MgCdGa2B2O8 (space group P2_1/m) by ML-r²SCAN, quasi-harmonic to first order → mean linear thermal expansion coefficient at 300 K from r2SCAN 6 ×10⁻⁶ K⁻¹
Al2Ni3Hg2Pd2 (space group C2/m) by ML-r²SCAN, quasi-harmonic to first order → mean linear thermal expansion coefficient at 300 K from r2SCAN 16 ×10⁻⁶ K⁻¹
Zr2TiC3 (space group C2/m) by ML-r²SCAN, quasi-harmonic to first order → mean linear thermal expansion coefficient at 300 K from r2SCAN 6 ×10⁻⁶ K⁻¹
MgVO3 (space group Cmcm) by ML-r²SCAN, quasi-harmonic to first order → mean linear thermal expansion coefficient at 300 K from r2SCAN 1 ×10⁻⁶ K⁻¹
LaZn2In (space group P63/mmc) by ML-r²SCAN, quasi-harmonic to first order → mean linear thermal expansion coefficient at 300 K from r2SCAN 17 ×10⁻⁶ K⁻¹
Sc16Ge5SeS8 (space group Cmcm) by ML-r²SCAN, quasi-harmonic to first order → mean linear thermal expansion coefficient at 300 K from r2SCAN 12 ×10⁻⁶ K⁻¹
RaCa2O4 (space group Fd-3m) by ML-r²SCAN, quasi-harmonic to first order → mean linear thermal expansion coefficient at 300 K from r2SCAN 11 ×10⁻⁶ K⁻¹
tricopper antimonide (Cu3Sb) (space group Pmmn) by ML-r²SCAN, quasi-harmonic to first order → mean linear thermal expansion coefficient at 300 K from r2SCAN 24 ×10⁻⁶ K⁻¹
Hf6Cu21SnPtRh2 (space group P31m) by ML-r²SCAN → average linear thermal expansion coefficient at 300 K 12 ×10⁻⁶ K⁻¹
Co2Ni3Zn (space group P6_3/mmc) by ML-r²SCAN, quasi-harmonic to first order → mean linear thermal expansion coefficient at 300 K from r2SCAN 13 ×10⁻⁶ K⁻¹
BiScO3 (space group Pna21) by ML-r²SCAN → average linear thermal expansion coefficient at 300 K 8 ×10⁻⁶ K⁻¹
NaScZrO4 (space group R3) by ML-r²SCAN, quasi-harmonic to first order → mean linear thermal expansion coefficient at 300 K from r2SCAN 9 ×10⁻⁶ K⁻¹
TiWP2 (space group P-6m2) by ML-r²SCAN, quasi-harmonic to first order → mean linear thermal expansion coefficient at 300 K from r2SCAN 6 ×10⁻⁶ K⁻¹
TiSiSn2O8 (space group P-3m1) by ML-r²SCAN → average linear thermal expansion coefficient at 300 K 4 ×10⁻⁶ K⁻¹
Pb2HfO4 (space group I4/mmm) by ML-r²SCAN, quasi-harmonic to first order → mean linear thermal expansion coefficient at 300 K from r2SCAN 7 ×10⁻⁶ K⁻¹
Sm4MoWO12 (space group P2/c) by ML-r²SCAN, quasi-harmonic to first order → mean linear thermal expansion coefficient at 300 K from r2SCAN 9 ×10⁻⁶ K⁻¹